Surrogate-model predictions

crystal & symmetry & system & theory & result \\
\hline
diamond cubic Si & - & extra F atom between lattice sites as a nearest neighbour of a single Li interstitial & estimated HSE06 & pair binding energy (F_i(+1) + Li_i(+1) → F_i–Li_i(+2)) -0.14 eV \\
zinc-blende GaAs & - & interstitial O beside substitutional F on the As sublattice & ML-predicted HSE06 & binding energy for all-neutral constituents 0.98 eV \\
hexagonal La2O3 & P-3m1 & complex of indium substituting for lanthanum and a tin atom occupying a lanthanum site & ML-estimated HSE06 & binding energy for In_La(0) + Sn_La(-1) → In_La–Sn_La(-1) 0.19 eV \\
polar orthorhombic HfO2 & - & complex of potassium substituting for hafnium and strontium on the hafnium site & ML-HSE06 & binding energy in the neutral charge state 0.43 eV \\
wurtzite AlN & P63mc & substitutional Fe on the Al sublattice paired with a missing N atom & estimated HSE06 & binding energy (positive if they attract) (Fermi level at mid-gap) 1.17 eV \\
4H-SiC & - & As at a site normally held by C directly beside a single F interstitial & ML-HSE06 & energy lowering upon pairing, As_C(+1) + F_i(-1) → As_C–F_i(0) 0.64 eV \\
α-quartz SiO2 & - & V_Si defect immediately neighbouring an interstitial Fe atom & ML-estimated HSE06 & binding energy at E_F = mid-gap 5.15 eV \\
wurtzite ZnO & - & missing O atom paired with an extra, interstitial K atom & ML-estimated HSE06 & defect-pair binding energy for v_O(+2) + K_i(+1) → v_O–K_i(+3) -0.82 eV \\
alpha-Al2O3 & R-3c & Lu on Al's site next to interstitial Fe & surrogate HSE06 & binding energy (positive if they attract) (Lu_Al(0) + Fe_i(+1) → Lu_Al–Fe_i(+1)) 0.24 eV \\
beta-Ga2O3 & - & Cl on O's site next to interstitial Na & ML-predicted HSE06 & defect-pair binding energy for Cl_O(+1) + Na_i(+1) → Cl_O–Na_i(+2) -0.34 eV \\
HfZrO4 & Pc & nearest-neighbor pair of La replacing a Zr atom and a Ga atom occupying a Zr site, an ordered alloy & ML-HSE06 & complex binding energy with E_F at the host's own trapped hole's level 0.98 eV \\
rock-salt MgO & - & interstitial Cr atom adjacent to an extra Co atom between lattice sites & estimated HSE06 & binding energy (positive if they attract) (Co_i(-1) + Cr_i(0) → Co_i–Cr_i(-1)) 0.84 eV \\
germanium & - & substitutional In on the Ge site directly beside one Be atom in an interstitial position & ML-predicted HSE06 & binding energy with the Fermi level at the valence band's top 0.86 eV \\
Cu2O & Pn-3m & extra K atom between lattice sites with P substituting for O as its nearest neighbour & surrogate HSE06 & binding energy evaluated at the conduction band's bottom 0.78 eV \\
argutite (GeO$_{2}$) & - & vanadium at an interstitial site paired with lithium at an interstitial site & ML-HSE06 & binding energy ($\mathrm{Li_{i}}^{+1}$ + $\mathrm{vanadium_{i}}^{0}$ ⇌ ($\mathrm{Li_{i}}$-$\mathrm{vanadium_{i}}$)$^{+1}$, > 0 is attractive) 0.48 eV \\
SiGe, ordered as zinc blende (the real alloy is random) & - & one P atom in place of a host Si atom as a nearest neighbour of B at a site normally held by Ge & surrogate HSE06 & neutral complex dissociation energy 1.33 eV \\